ML estimates for possibly hypothetical materials (not first-principles results):

compound, symmetry, functional, reflectance (650 nm) [%]
BaTi4In6, I-42m, ML-r²SCAN, 53.4
La2Au3Zn4Ge, P-4m2, ML-r²SCAN, 62.2
Sc2InSn4PtRh, P-4m2, ML-r²SCAN, 56.8
Zr4TaN4, I4/m, ML-r²SCAN, 61.2
Sc8V2Co2CuRu, R-3m, ML-r²SCAN, 52.0
Ta2MoMn, P4/mmm, ML-r²SCAN, 55.0
Hf5Ru6Sb, Immm, ML-r²SCAN, 49.7
Al2Cu3Zn3, P-62m, ML-r²SCAN, 69.3
Pr5UN6, C2/m, ML-r2SCAN+rVV10, 15.4
Sr2CaZn5, I4/mmm, ML-r²SCAN, 69.0
Sc2Cu2Ge3, Cmcm, ML-r²SCAN, 52.3
Nb12WAl3, Pmmm, ML-r²SCAN, 64.2
Sc2Mn4Zn3Au9, Pmmm, ML-r²SCAN, 64.0
Ca2Pd2Zn3, C2/m, ML-r²SCAN, 72.3
Ir5Mg6, Immm, ML-r²SCAN, 60.6
Zr4SnF2N, P-6m2, ML-r²SCAN, 56.9
Ti2Ni2Zn3, R-3m, ML-r²SCAN, 52.9
Ba2Zn, Cmcm, ML-r²SCAN, 59.0
Al7Zr2, P-31m, ML-r²SCAN, 60.2
LaMnSn2, C2/c, ML-r2SCAN+rVV10, 53.1
Sc2Nb3Ga4Au6, Pmm2, ML-r²SCAN, 53.8
ScIrP2, Cmcm, ML-r²SCAN, 47.7
Ti6MnGa2, P-62m, ML-r²SCAN, 51.7
Ba6AuN3, P21/m, ML-r²SCAN, 27.0